At the ML-r2SCAN+rVV10 level, InP(111)B on top of RuSb₂(010), lattice match 2 shows a shortest distance across of 2.5 Å. According to ML-r2SCAN+rVV10, F-43m TiPtGe(110) on Pbcn AlTaO4(010) has a shortest distance across of 1.9 Å. According to ML-r2SCAN+rVV10, Im-3m W(100) on F-43m BAs(111)B has a shortest distance across of 2.2 Å. According to ML-r2SCAN+rVV10, Ta₂C(101̄0) on top of SrTl(100) has a shortest distance across of 2.7 Å. According to ML-r2SCAN+rVV10, Pd(111) on top of NbP(001) has a shortest distance across of 2.5 Å. At the ML-r2SCAN+rVV10 level, Nb₂O₅(111) on top of KZnF₃(100) shows a shortest distance across of 1.9 Å. At the ML-r2SCAN+rVV10 level, LaCuOSe(102) on top of Ba₃Nb₂O₈(011̄2) shows a shortest distance across of 2.2 Å. According to ML-r2SCAN+rVV10, Fm-3m Au(111) on Cc BiScO3(010) has a shortest distance across of 2.2 Å. At the ML-r2SCAN+rVV10 level, Mo(110) on top of Ca₃SnO(100) shows a shortest distance across of 2.5 Å. At the ML-r2SCAN+rVV10 level, TaN(101̄1) [P6̄m2] on top of CdTe(110) shows a shortest distance across of 2.7 Å. At the ML-r2SCAN+rVV10 level, Fm-3m PtIn2(110) on Fm-3m Cu(100), fit 3 shows a shortest distance across of 2.5 Å. According to ML-r2SCAN+rVV10, Ni₃Si(110) on top of Cu₂HgSiTe₄(110) has a shortest distance across of 2.3 Å.